Approximate values from a learned model for materials that may not exist (not first-principles results)

amorphous Zr67C25Lu8 oxide was studied in ML-r2SCAN+rVV10 (remark: a learned potential made the glass), where its elastic modulus equals 114 GPa.

As vacancy in HgIn4As4Se (P21/m) was studied in ML-DD-RSH-CAM (remark: further charges may be stable), where its transition level ε(+/0) measured from the VBM equals 0.3 eV.

The (111) surface of CaAuSeF (Cmme) (from the bulk band edges) was studied in ML-DFT-r2SCAN, where its valence band maximum below the vacuum level equals 4.8 eV.

Within ML-DFT (LDA), orthorhombic Y-Mg-Ir-Os compound Y₈Mg₈Ir₃Os (Fmmm, No. 69) is found to have a K0 of 65 GPa.

orthorhombic MgGa₄GeP₆ (C222, No. 21) was studied in ML-DFT-r2SCAN, where its ΔHf equals -0.5 eV/atom.

tetragonal Ga(VO)₂(AsO₄)₂·4H₂O (I4/m, No. 87) was studied in ML-r2SCAN+U and HSE06, where its total (electronic + ionic) dielectric constant equals 7.

Th2Se5 (Pbcn) (temperature: 300) was studied in ML-r2SCAN+rVV10, where its κL (avg., isotopically pure, 300 K, r2SCAN-BTE) equals 1.5 W/m·K.

NiPdCuAl (F-43m) was studied in ML-DFT-r2SCAN, where its predicted band-gap energy equals 0.0 eV.

tetragonal Ra₂Sr₂SiS₂ (I-42d, No. 122) was studied in ML-r2SCAN+rVV10, where its shear modulus equals 21 GPa.

F_As in tetragonal MgAs₂ (magnesium arsenide) (I4₁22, No. 98) (at the defect's most favorable μ limit) was studied in ML-r2SCAN with HSE06 band edges (remark: further charges may be stable), where its formation energy with the Fermi level at midgap equals 2.6 eV.

Within ML-DFT-r2SCAN, a (113)-oriented surface of tetragonal Ba₂₃Sr₈CdO₃₂ (barium strontium cadmium oxide) (P4/mmm, No. 123) is found to have a surface energy of 0.6 J/m2.

Within ML-r2SCAN+rVV10, C18H10O4 (P-1) is found to have a ΔHf of -0.2 eV/atom.

monoclinic KTb(C₂O₄)(SO₄)·H₂O (P2₁/c, No. 14) was studied in ML-DFT-HSE06, where its high-frequency dielectric constant equals 2.5.

Within ML-r2SCAN+rVV10 on a learned potential's paths, silver diffusion via vacancies in tetragonal AgAl₃P₂Te₂ (P-4m2, No. 115) (ion charge: 1, path: the easiest) is found to have an E_mig of 0.4 eV.

Within ML-DFT-r2SCAN, the (100) surface of YAl3O6 (C2/c) is found to have a surface energy of 1.0 J/m2.

Within ML-DFT-r2SCAN, cubic Co₃V₂S₂ (cobalt vanadium sulfide) (I2₁3, No. 199) is found to have a ΔHf of -0.4 eV/atom.